# Learned estimates of DFT results for real and hypothetical materials (not calculations)

- Tl₂Si₂O₇ in C2/m, (401̄) surface plane, from the bulk band edges: ML-HSE06 IP 8.3 eV
- NbTiCrO₆ in P4₂nm, (100) surface plane, from the bulk band edges: ML-r2SCAN+U IP 7.5 eV
- Al₂Te₃ in I4₁/amd, (110) surface plane, from the bulk band edges: ML-r2SCAN IP 5.3 eV
- BiAsS₃ in P2₁/c, (001) surface plane, from the bulk band edges: ML-HSE06 IP 6.0 eV
- Al₂InAs₃ in Cmc2₁, (110) surface plane, from the bulk band edges: ML-r2SCAN+rVV10 IP 5.4 eV
- CuSrSeF in P4/nmm, (001) surface plane, from the bulk band edges: ML-r2SCAN IP 4.6 eV
- Fe4Ni4Sb2Te4O23 in R-3m, (0001) surface, from the bulk band edges: ML-HSE06 IP 6.3 eV
- FrMoF₄·2H₂O in C2/c, (101̄) surface plane, from the bulk band edges: ML-r2SCAN+U IP 4.9 eV
- FeCaF₅ in P2₁/c, (011) surface plane, from the bulk band edges: ML-HSE06 IP 9.6 eV
- Tl2Te3 in Cc, (010) surface, from the bulk band edges: ML-HSE06 IP 4.7 eV
- CrVF6 in R-3, (10-11) surface, from the bulk band edges: ML-HSE06 IP 8.4 eV
- Ag₂GeO₅ in Imm2, (010) surface plane, from the bulk band edges: ML-HSE06 IP 8.2 eV
- AlFeZnO₄ in Imma, (011) surface plane, from the bulk band edges: ML-r2SCAN IP 4.9 eV
- Mg₃H₄O in P3̄m1, (011̄2) surface plane, from the bulk band edges: ML-r2SCAN IP 5.7 eV
- Cr₃SrO₁₀ in P2₁/c, (100) surface plane, from the bulk band edges: ML-HSE06 IP 9.3 eV
- Ti₂Mg₂SrO₇ in Imm2, (100) surface plane, from the bulk band edges: ML-HSE06 IP 6.0 eV